Q: What does ML-r2SCAN+rVV10 give for monolayer GaS on Ti(0001)?
A: The unrelaxed interfacial cleavage energy is 5.99 J m-2.

Q: What does ML-r2SCAN+rVV10 give for single-layer platinum disulfide/aluminum(110)?
A: The unrelaxed interfacial cleavage energy is 1.01 J m-2.

Q: What does ML-r2SCAN+rVV10 give for single-layer gallium selenide/iron(110)?
A: The unrelaxed interfacial cleavage energy is 1.07 J m-2.

Q: What does ML-r2SCAN+rVV10 give for single-layer indium monoselenide/rhenium(101̄0)?
A: The unrelaxed interfacial cleavage energy is 4.04 J m-2.

Task: estimate the ML-r2SCAN+rVV10 result for single-layer gallium selenide/niobium carbide (100).
Answer: unrelaxed interfacial cleavage energy 0.57 J m-2

Q: What does ML-r2SCAN+rVV10 give for single-layer antimony telluride/antimony(0001)?
A: The unrelaxed interfacial cleavage energy is 0.32 J m-2.

Q: What does ML-r2SCAN+rVV10 give for single-layer antimonene/rhenium(101̄0)?
A: The unrelaxed interfacial cleavage energy is 3.23 J m-2.

Q: What does ML-r2SCAN+rVV10 give for single-layer tin diselenide/copper(100)?
A: The unrelaxed interfacial cleavage energy is 3.07 J m-2.

Q: What does ML-r2SCAN+rVV10 give for monolayer WSi2N4 on Sn(101)?
A: The unrelaxed interfacial cleavage energy is 0.29 J m-2.

Q: What does ML-r2SCAN+rVV10 give for single-layer phosphorene/titanium(0001)?
A: The unrelaxed interfacial cleavage energy is 5.78 J m-2.

Task: estimate the ML-r2SCAN+rVV10 result for single-layer gallium(II) sulfide/molybdenum disilicide (110).
Answer: unrelaxed interfacial cleavage energy 0.58 J m-2

Task: estimate the ML-r2SCAN+rVV10 result for monolayer α-In2Se3 (octahedral In down) on Al(100).
Answer: unrelaxed interfacial cleavage energy 4.03 J m-2

Q: What does ML-r2SCAN+rVV10 give for single-layer palladium diselenide/gallium(010)?
A: The unrelaxed interfacial cleavage energy is 2.38 J m-2.

Task: estimate the ML-r2SCAN+rVV10 result for single-layer hafnium diselenide/vanadium ditelluride.
Answer: unrelaxed interfacial cleavage energy 0.27 J m-2

Q: What does ML-r2SCAN+rVV10 give for single-layer tin disulfide/PdBi₂?
A: The unrelaxed interfacial cleavage energy is 0.43 J m-2.

Q: What does ML-r2SCAN+rVV10 give for single-layer molybdenum diselenide/silver(110)?
A: The unrelaxed interfacial cleavage energy is 0.77 J m-2.

Task: estimate the ML-r2SCAN+rVV10 result for single-layer bismuth oxyiodide/tantalum(110).
Answer: unrelaxed interfacial cleavage energy 0.82 J m-2

Task: estimate the ML-r2SCAN+rVV10 result for single-layer MoSSe (S side down)/indium(001).
Answer: unrelaxed interfacial cleavage energy 0.45 J m-2

Task: estimate the ML-r2SCAN+rVV10 result for monolayer SnSe2 on Nb2CS2.
Answer: unrelaxed interfacial cleavage energy 0.26 J m-2

Task: estimate the ML-r2SCAN+rVV10 result for monolayer WSSe (S side down) on Al(110).
Answer: unrelaxed interfacial cleavage energy 0.59 J m-2

Task: estimate the ML-r2SCAN+rVV10 result for single-layer WSSe (Se side down)/palladium ditelluride.
Answer: unrelaxed interfacial cleavage energy 0.29 J m-2

Task: estimate the ML-r2SCAN+rVV10 result for single-layer palladium diselenide/palladium(110).
Answer: unrelaxed interfacial cleavage energy 1.90 J m-2

Task: estimate the ML-r2SCAN+rVV10 result for monolayer GaSe on TiN(100).
Answer: unrelaxed interfacial cleavage energy 0.59 J m-2

Q: What does ML-r2SCAN+rVV10 give for monolayer BiOCl on Ti(10-11)?
A: The unrelaxed interfacial cleavage energy is 5.30 J m-2.

Task: estimate the ML-r2SCAN+rVV10 result for single-layer MoSSe (S side down)/titanium(101̄1).
Answer: unrelaxed interfacial cleavage energy 4.20 J m-2

Task: estimate the ML-r2SCAN+rVV10 result for monolayer BiOBr on AuIn2(111).
Answer: unrelaxed interfacial cleavage energy 0.28 J m-2

Q: What does ML-r2SCAN+rVV10 give for single-layer palladium diselenide/titanium(0001)?
A: The unrelaxed interfacial cleavage energy is 5.81 J m-2.

Q: What does ML-r2SCAN+rVV10 give for single-layer platinum diselenide/chromium(110)?
A: The unrelaxed interfacial cleavage energy is 2.25 J m-2.

Task: estimate the ML-r2SCAN+rVV10 result for single-layer zirconium diselenide/copper(110).
Answer: unrelaxed interfacial cleavage energy 1.13 J m-2

Task: estimate the ML-r2SCAN+rVV10 result for single-layer bismuth oxybromide/arsenic(0001).
Answer: unrelaxed interfacial cleavage energy 0.24 J m-2

Task: estimate the ML-r2SCAN+rVV10 result for monolayer Bi2Se3 on Mg(10-10).
Answer: unrelaxed interfacial cleavage energy 1.86 J m-2

Task: estimate the ML-r2SCAN+rVV10 result for monolayer α-In2Se3 (tetrahedral In down) on CoSi2(111).
Answer: unrelaxed interfacial cleavage energy 0.31 J m-2